Predictions of a model fitted to DFT for known or invented materials.

| crystal | symmetry | theory | ΔEf [eV/atom] |
|---|---|---|---|
| MgAs4 | P21/c | ML-r2SCAN+rVV10 | -0.28 |
| K4PdSi2O7 | P-1 | ML-r²SCAN | -2.26 |